ML estimates for known or invented materials (not simulated directly):

C₃H₂GeTe₇ (P2₁/c) was studied in ML-r2SCAN + spin-orbit coupling, where its valence-band spin-splitting coefficient α equals 0.0000 eV Å. Within ML-DFT (r2SCAN), Ba₃MnZn₉Ga₃NiPt (F-43m) is found to have an ε″ (interband, 1.25 eV) of 30.8. Within ML-r2SCAN shifted to the HSE06 gap + spin-orbit coupling, NaCa₂NpO₆ (P2₁2₁2) is found to have a Δn at 589 nm of 0.032. K₃AgSrCl₆ (P-3m1) was studied in ML-r2SCAN+rVV10 shifted to the HSE06 gap, where its 589 nm refractive index equals 1.65.